amorphous Zr7Te86S7 was studied in ML-r2SCAN+rVV10 (remark: a learned potential made the glass), where its formation energy equals -0.01 eV/atom. Within ML-r2SCAN+rVV10, amorphous 79.5HfO2·14.5Y2O3·6Al2O3 (remark: a learned potential made the glass) is found to have a formation energy of -3.74 eV/atom. amorphous 51ZrO2·24.5ZnO·22.4SrO·2Ta2O5 was studied in ML-r2SCAN+rVV10 (remark: a learned potential made the glass), where its formation energy equals -3.18 eV/atom. Within ML-DFT (r2SCAN), amorphous Ta65Co25Zr10 (remark: a learned potential made the glass) is found to have a formation energy of 0.07 eV/atom.